Estimated by a model fitted to DFT

hexagonal Nb₃S₄ (101̄0) on top of B3 beryllium telluride (110) / ML-r2SCAN+rVV10 (remark: this method failed a lab check: work of separation) / work of separation 0.9 J/m2
orthorhombic LaRh (001) on top of orthorhombic iron diselenide (010) / ML-r2SCAN+rVV10 (remark: this method failed a lab check: work of separation) / work of separation 2.2 J/m2
Cmcm ScSi(001) on C2/c ZrMo2O8(20-1) / ML-r2SCAN+rVV10 (remark: this method failed a lab check: work of separation) / work of separation 2 J/m2
cubic lead telluride (110) on top of tetragonal Ca₄As₂O (001) / ML-r2SCAN+rVV10 / work of separation 0.6 J/m2
face-centered cubic rhodium (100) on top of orthorhombic Ba₂PdF₆ (100) / ML-r2SCAN+rVV10 (remark: this method failed a lab check: work of separation) / work of separation 0.9 J/m2
D019 trititanium aluminide (101̄0) on top of cubic yttrium monoselenide (100) / ML-r2SCAN+rVV10 / work of separation 1.9 J/m2
Pm-3n Nb3Au(110) on Cmcm TiSi2(021) / ML-r2SCAN+rVV10 / work of separation 4.2 J/m2
cubic LaZn (100) on top of cubic neodymium monoselenide (100) / ML-r2SCAN+rVV10 / work of separation 1.3 J/m2
cubic lanthanum antimonide (100) on top of face-centered cubic rhodium (111) / ML-r2SCAN+rVV10 / work of separation 2.7 J/m2
hexagonal cadmium (0001) on top of face-centered cubic aluminum (110) / ML-r2SCAN+rVV10 / work of separation 1.2 J/m2
tetragonal dititanium nitride (110) on top of fcc copper (111) / ML-r2SCAN+rVV10 / work of separation 3.5 J/m2
face-centered cubic aluminum (111) on top of trigonal MgBe₂N₂ (0001) / ML-r2SCAN+rVV10 (remark: this method failed a lab check: work of separation) / work of separation 0.9 J/m2
CuZn (110) in contact with Sr-terminated orthorhombic perovskite-structured strontium hafnate (101) / ML-r2SCAN+rVV10 (remark: this method failed a lab check: a work of adhesion's change between two substrates) / work of separation 1 J/m2
cubic Cu₃VS₄ (110) on top of monoclinic SrBi₂O₄ (100) / ML-r2SCAN+rVV10 / work of separation 0.5 J/m2
cerium (111) in contact with α-MoB-structured tungsten monoboride (112) / ML-r2SCAN+rVV10 (remark: this method has passed no lab check, and failed one on pairs that react) / work of separation 3.5 J/m2
Fm-3m NiSi2(110) on P6/mmm SrPd5(0001) / ML-r2SCAN+rVV10 / work of separation 3.6 J/m2
D03-ordered triiron aluminide (100) on top of tetragonal Pd₄Se (110) / ML-r2SCAN+rVV10 / work of separation 4.2 J/m2
AgMg (110) in contact with rutile-structured iridium oxide (110) / ML-r2SCAN+rVV10 (remark: this method has passed no lab check, and failed one on pairs that react) / work of separation 3.1 J/m2
lanthanum (111) in contact with Ti-terminated 211 MAX-structured Ti₂GaC (0001) / ML-r2SCAN+rVV10 (remark: this method has passed no lab check, and failed one on pairs that react) / work of separation 2.8 J/m2
cubic ZrMo₂ (111) on top of cubic barium selenide (100) / ML-r2SCAN+rVV10 (remark: this method failed a lab check: work of separation) / work of separation 1.6 J/m2
C11b TaNi₂ (110) on top of face-centered cubic aluminum (110) / ML-r2SCAN+rVV10 / work of separation 3.8 J/m2
tetragonal hafnium dihydride (112) on top of cubic RuGe (100) / ML-r2SCAN+rVV10 (remark: this method failed a lab check: work of separation) / work of separation 3.4 J/m2
orthorhombic red lead (100) on top of orthorhombic distrontium silicide (100) / ML-r2SCAN+rVV10 / work of separation 1.7 J/m2
C49 zirconium disilicide (001) on top of cubic sodium bromide (100) / ML-r2SCAN+rVV10 (remark: this method failed a lab check: work of separation) / work of separation 0.4 J/m2
antimony (0001) in contact with orthorhombic perovskite-structured sodium tantalate (010) / ML-r2SCAN+rVV10 (remark: this method failed a lab check: a work of adhesion's change between two substrates) / work of separation 0.3 J/m2
cubic mercuric fluoride (110) on top of cubic germanium (110) / ML-r2SCAN+rVV10 / work of separation 2.4 J/m2
cubic MgAu (110) on top of orthorhombic Zr₃AlN (010) / ML-r2SCAN+rVV10 / work of separation 3 J/m2
beryllium (0001) in contact with rock salt-structured sodium chloride (110) / ML-r2SCAN+rVV10 (remark: this method failed a lab check: a work of adhesion's change between two substrates) / work of separation 0.4 J/m2
face-centered cubic thorium (110) on top of orthorhombic dimolybdenum carbide (010) / ML-r2SCAN+rVV10 / work of separation 3.9 J/m2
P6/mmm HfB2(10-11) on P63/mmc Lu(10-10) / ML-r2SCAN+rVV10 / work of separation 3.4 J/m2
orthorhombic thorium diselenide (001) on top of orthorhombic indium monosulfide (010) / ML-r2SCAN+rVV10 / work of separation 0.9 J/m2
face-centered cubic palladium (100) on top of tetragonal calcium hydride iodide (001) / ML-r2SCAN+rVV10 (remark: this method failed a lab check: work of separation) / work of separation 0.8 J/m2